Surrogate-model predictions

compound; functional; remark; work of separation [J m-2]
cubic AuZn(111)/trigonal HfS2(0001) junction; ML-estimated r2SCAN+rVV10; this method failed a lab check: work of separation; 0.63
hexagonal Zn(10-10)/cubic Ca3SnO(110) junction; ML-estimated r2SCAN+rVV10; this method failed a lab check: work of separation; 1.28
CaCu5-type YCo5(0001)/tetragonal CuAu(001) junction; ML-estimated r2SCAN+rVV10; -; 3.72
P6/mmm YSi2(10-10) on I-42d MgSiAs2(101); ML-estimated r2SCAN+rVV10; this method failed a lab check: work of separation; 0.98
hexagonal Mg(10-11)/rhombohedral Ba3As2O8(01-12) junction; ML-estimated r2SCAN+rVV10; this method failed a lab check: work of separation; 0.88
B2 TmTl(110)/layered hexagonal MgMoN2(10-10) junction; ML-estimated r2SCAN+rVV10; this method failed a lab check: work of separation; 1.96
P-3m1 NiTe2(0001) on F-43m ThNiSn(100); ML-estimated r2SCAN+rVV10; this method failed a lab check: work of separation; 1.44
cubic RuGe(100)/tetragonal Sr4As2O(001) junction; ML-estimated r2SCAN+rVV10; -; 2.04
cubic ScS(100)/orthorhombic TiGe2(010) junction; ML-estimated r2SCAN+rVV10; -; 1.13
marcasite-type NiSb2(010)/cubic TiRu(110) junction; ML-estimated r2SCAN+rVV10; -; 2.59
β-Co(110)/orthorhombic Sr2Si(100) junction; ML-estimated r2SCAN+rVV10; this method failed a lab check: work of separation; 2.18
P4/mmm CoPt(101) on R-3c Al2O3(01-12); ML-estimated r2SCAN+rVV10; this method failed a lab check: work of separation; 1.82
orthorhombic ZrPtGe(001)/MgCu2-type YNi2(111) junction; ML-estimated r2SCAN+rVV10; -; 3.38
cubic HfRu(100)/cubic Na2S(111) junction; ML-estimated r2SCAN+rVV10; this method failed a lab check: work of separation; 0.97
P63/mmc Cd(0001) on Pbcn W2C(111); ML-estimated r2SCAN+rVV10; -; 2.53
P42/mnm TaO2(110) on P42/nmc ZrO2(001); ML-estimated r2SCAN+rVV10; this method failed a lab check: work of separation; 1.89